Calculated results with some random noise added

At the approximate DFT-HSE06 level, F on N's site next to Mn on Ga's site in wurtzite GaN in P63mc shows a pair binding energy for F_N⁰ + Mn_Ga⁻¹ → (F_N-Mn_Ga)⁻¹ (positive = bound) of 1.17 eV.
According to approximate DFT-HSE06, Al on Hf's site next to Ba on Hf's site in monoclinic HfO2 in P21/c (remark: the host may rearrange around Al_Hf–Ba_Hf(0); the host may rearrange around Ba_Hf(0)) has a pair binding energy for neutral defects (positive = bound) of 1.56 eV.
At the approximate DFT-HSE06 level, Si on Hf's site next to Ta on Hf's site in HfZrO4 in Pc (an ordered alloy) (remark: some electrons of Si_Hf–Ta_Hf(-2) may be the host's own) shows an ε(−1/−2) − Ev of 5.05 eV.
At the approximate DFT-HSE06 level, Ti on Al's site next to Zr on Al's site in alpha-Al2O3 in R-3c shows a pair binding energy for EF at the VBM (positive = bound) of -0.22 eV.
According to approximate DFT-HSE06, migration of the Zn_Mg–V_Mg pair in rock-salt MgO in Fm-3m, no. 225 (doubly negative) (remark: 1 of the search's elastic bands or relaxations gave no result, which could hide a lower path) has a barrier to long-range migration in three dimensions of 1.85 eV.